Tl2Gd2W6Si6C3I in P4/mmm was studied in ML-r²SCAN, where its volume equals 18.2 Å³ per atom.
In3AsSe2S in Cm was studied in ML-r2SCAN+rVV10, where its volume equals 28.4 Å³ per atom.
Within ML-r²SCAN, PtIr9Mo2 in P4/mmm is found to have a volume of 14.5 Å³ per atom.
Within ML-r2SCAN+rVV10, TeCl3 in P63/mcm is found to have a volume of 29.6 Å³ per atom.
InGa9 in I41/a was studied in ML-r²SCAN, where its volume equals 19.4 Å³ per atom.
Ga7MnY14Si15 in Pbam was studied in ML-r²SCAN, where its volume equals 20.1 Å³ per atom.
ZrHf2N4 in I-42d was studied in ML-r²SCAN, where its volume equals 11.5 Å³ per atom.
MoS2N4 in P-62c was studied in ML-r²SCAN, where its volume equals 14.8 Å³ per atom.
Co4Fe7Mn in Immm was studied in ML-r²SCAN, where its volume equals 11.5 Å³ per atom.
Within ML-r2SCAN+rVV10, In7Cs3P8 in I-4m2 is found to have a volume of 28.3 Å³ per atom.
Pb30CsSe30F in R-3 was studied in ML-HSEsol, where its volume equals 28.7 Å³ per atom.
Rh2GaB2 in Cmmm was studied in ML-r²SCAN, where its volume equals 11.3 Å³ per atom.
Na3Rb5H8 in P-62c was studied in ML-r2SCAN+rVV10, where its volume equals 21.4 Å³ per atom.
Within ML-r2SCAN+U, CuTb2O4 in Immm is found to have a volume of 12.8 Å³ per atom.
Within ML-r²SCAN, Na2Ca13Y3N11 in P4/mmm is found to have a volume of 20.9 Å³ per atom.
Within ML-r²SCAN, In5FeMg in P4/mmm is found to have a volume of 22.6 Å³ per atom.
IrZr2Si in P21/m was studied in ML-r²SCAN, where its volume equals 18.7 Å³ per atom.
BiHf in P4/nmm was studied in ML-rev-vdW-DF2, where its volume equals 26.3 Å³ per atom.
Within ML-r²SCAN, Pd9SnScHfCa in Cm is found to have a volume of 16.7 Å³ per atom.
Zn2SrCl6 in P-31m was studied in ML-r2SCAN+rVV10, where its volume equals 24.3 Å³ per atom.
AlFe2GeMo in R3m was studied in ML-r²SCAN, where its volume equals 13.9 Å³ per atom.
Sr3BaGe4O12 in C2 was studied in ML-r2SCAN+rVV10, where its volume equals 15.0 Å³ per atom.
Cr2MnSnBa2F14 in C2/c was studied in ML-r2SCAN+U, where its volume equals 14.1 Å³ per atom.
Within ML-r²SCAN, Ca3As2 in R-3 is found to have a volume of 29.4 Å³ per atom.